Surrogate-model predictions

Within estimated r²SCAN+rVV10, ZrRu(100)/Ag(111) is found to have a work of separation of 2.83 J/m².
Within estimated r²SCAN+rVV10, α-W(111)/Nb5B6(010) is found to have a work of separation of 4.81 J/m².
Si(100)/CeO2(111) was studied in estimated r²SCAN+rVV10, where its work of separation equals 1.87 J/m².
Within estimated r²SCAN+rVV10, ZrGe2(001)/Er(10-10) is found to have a work of separation of 2.75 J/m².
Within estimated r²SCAN+rVV10, Fm-3m Co2FeAl(110) on P63/mmc InGaO3(11-20) (remark: this method failed a lab check: work of separation) is found to have a work of separation of 1.85 J/m².
Within estimated r²SCAN+rVV10, Nb3S4(11-20)/Sn(100) is found to have a work of separation of 0.83 J/m².
Within estimated r²SCAN+rVV10, Pb(111)/PdCoO2(01−11) (delafossite structure) (remark: this method has passed no lab check, and failed one on pairs that react) is found to have a work of separation of 1.66 J/m².
FeSe2(001)/Ba3P2O8(0001) was studied in estimated r²SCAN+rVV10, where its work of separation equals 0.42 J/m².
Within estimated r²SCAN+rVV10, Ca3GeO(110)/CrI3(0001) is found to have a work of separation of 0.69 J/m².
Within estimated r²SCAN+rVV10, Cmcm AgCuS(010) on Pnma CaZrO3(010) is found to have a work of separation of 0.54 J/m².
Within estimated r²SCAN+rVV10, Pnma CaZrO3(100) on Pcca BiGaO3(001) is found to have a work of separation of 1.62 J/m².
Pm-3m FeCo(110) on P31c Si3N4(10-10) was studied in estimated r²SCAN+rVV10 (remark: this method failed a lab check: work of separation), where its work of separation equals 2.75 J/m².
Within estimated r²SCAN+rVV10, TaN(10-10) [P-6m2]/LaRh2(100) is found to have a work of separation of 2.59 J/m².
I4/mmm TiGa3(001) on P6/mmm NbB2(0001) was studied in estimated r²SCAN+rVV10, where its work of separation equals 4.62 J/m².
Pt(001)/B-terminated MgB2(10−14) (aluminium diboride structure) was studied in estimated r²SCAN+rVV10 (remark: this method has passed no lab check, and failed one on pairs that react), where its work of separation equals 4.3 J/m².
Within estimated r²SCAN+rVV10, Pd(001)/WO3(−101) (monoclinic tungsten trioxide structure) (remark: this method failed a lab check: a work of adhesion's change between two substrates) is found to have a work of separation of 0.65 J/m².